At the ML-r2SCAN with HSE06 band edges level, a Hg vacancy in Fr₂PuAgHg₂F₁₂ [P3m1] (remark: further charges may be stable) shows an E(−/0) - E_VBM of 0.89 eV.
According to ML-HSE06, Te vacancy in CaSnTeO6 [Pna21] (remark: further charges may be stable) has an E(−/0) - E_VBM of 2.28 eV.
At the ML-HSE06 level, interstitial Hf in BeHfAs₂ [I4̄2d] (remark: further charges may be stable) shows an E(−/0) - E_VBM of 1.44 eV.
According to ML-r2SCAN+rVV10 with HSE06 band edges, interstitial As in Li₂SrCdAs₂ [P3̄m1] (remark: further charges may be stable) has an E(−/0) - E_VBM of 0.56 eV.
At the ML-r2SCAN with HSE06 band edges level, Cs on Te's site in Cs2BeTe2 [Ibam] (remark: further charges may be stable) shows an E(−/0) - E_VBM of 2.49 eV.
According to ML-HSE06, an Ag vacancy in Ag₂HgSiTe₂As₂ [C2] (remark: further charges may be stable) has an E(−/0) - E_VBM of 0.02 eV.
According to ML-HSE06, a S vacancy in CS₂ (carbon bisulfide) [P2₁/c] (remark: further charges may be stable) has an E(−/0) - E_VBM of 3.15 eV.
According to ML-r2SCAN with HSE06 band edges, a Ni-on-O substitution in Bi₂(SeO₃)₂(SeO₄) [C2/c] (remark: further charges may be stable) has an E(−/0) - E_VBM of 3.24 eV.